Surrogate-model predictions

1. TiAl-terminated Ti₃AlN(111) with a Sc(0001) overlayer: ML-estimated r2SCAN+rVV10 (remark: this method has passed no lab check, and failed one on pairs that react) ideal work of separation 3.38 J m⁻²
2. Fm3̄m La(111)/Cmcm InVO₄(010) interface: ML-estimated r2SCAN+rVV10 (remark: this method failed a lab check: work of separation) ideal work of separation 3.71 J m⁻²
3. P42/mnm CrO2(110) on R-3m LaCuO2(01-12): ML-estimated r2SCAN+rVV10 (remark: this method failed a lab check: work of separation) ideal work of separation 1.68 J m⁻²
4. Cmcm HfGe₂(001)/Pm3̄m AuZn(100) interface: ML-estimated r2SCAN+rVV10 ideal work of separation 2.21 J m⁻²
5. Cmcm ZrSi₂(021)/Cmcm HfGe₂(021) interface: ML-estimated r2SCAN+rVV10 ideal work of separation 3.03 J m⁻²
6. Aem2 Bi₂TeO₅(100)/P2₁/m ZrS₃(001) interface: ML-estimated r2SCAN+rVV10 ideal work of separation 0.26 J m⁻²
7. P6̄m2 WC(101̄1)/P6̄m2 ZrTe(101̄0) interface: ML-estimated r2SCAN+rVV10 ideal work of separation 1.68 J m⁻²
8. Mo(110) on TiSi-ended Ti5Si3(0001) (Mn5Si3 structure): ML-estimated r2SCAN+rVV10 (remark: this method has passed no lab check, and failed one on pairs that react) ideal work of separation 4.5 J m⁻²
9. I4₁/amd Mo₂N(100)/Cmcm ScGe₂(021) interface: ML-estimated r2SCAN+rVV10 ideal work of separation 2.67 J m⁻²
10. Pm-3m ScAl3(111) on Im-3m Na(100): ML-estimated r2SCAN+rVV10 ideal work of separation 0.85 J m⁻²
11. Fm3̄m Au(100)/P4̄2₁m BaSe₃(101) interface: ML-estimated r2SCAN+rVV10 (remark: this method failed a lab check: work of separation) ideal work of separation 0.95 J m⁻²
12. I4/mmm In(110)/R3̄c Ga₂O₃(011̄2) interface: ML-estimated r2SCAN+rVV10 (remark: this method failed a lab check: work of separation) ideal work of separation 0.88 J m⁻²